Machine-learning estimates for known or invented materials (not calculations):

According to ML-r2SCAN, S on a lattice site in diamond (carbon) (remark: further charges may be stable) has a transition level above valence band (+1/0) of 3.54 eV.